Machine-learning estimates, not calculations

Q: What does ML-estimated r2SCAN+rVV10 give for the monoclinic Ni$_{3}$Sn$_{4}$(001)/tetragonal Co$_{2}$B(101) interface?
A: The interfacial work of separation is 3.32 J/m^2.

Q: What does ML-estimated r2SCAN+rVV10 give for Fe(110) on top of Sr-terminated orthorhombic perovskite-type SrHfO$_{3}$(101) (remark: this method failed a lab check: a work of adhesion's change between two substrates)?
A: The interfacial work of separation is 1.19 J/m^2.

Task: estimate the ML-estimated r2SCAN+rVV10 result for the hexagonal MoSe$_{2}$(0001)/enargite-type Cu$_{3}$PSe$_{4}$(010) interface.
Answer: interfacial work of separation 0.26 J/m^2

Q: What does ML-estimated r2SCAN+rVV10 give for CuAu(101) on Ta-ended Ta2AlC(0001) (211 MAX structure) (remark: this method has passed no lab check, and failed one on pairs that react)?
A: The interfacial work of separation is 3.93 J/m^2.

Task: estimate the ML-estimated r2SCAN+rVV10 result for the cubic RuSi(110)/cubic NaBr(110) interface.
Answer: interfacial work of separation 0.51 J/m^2

Task: estimate the ML-estimated r2SCAN+rVV10 result for the rock-salt InTe(100)/cubic DyH$_{2}$(110) interface.
Answer: interfacial work of separation 1.18 J/m^2

Q: What does ML-estimated r2SCAN+rVV10 give for the monoclinic MoO$_{2}$(010)/hexagonal GaS(0001) interface (remark: this method failed a lab check: work of separation)?
A: The interfacial work of separation is 0.22 J/m^2.

Task: estimate the ML-estimated r2SCAN+rVV10 result for the tetragonal ZrS(001)/rhombohedral Ga$_{2}$O$_{3}$(0001) interface (remark: this method failed a lab check: work of separation).
Answer: interfacial work of separation 0.65 J/m^2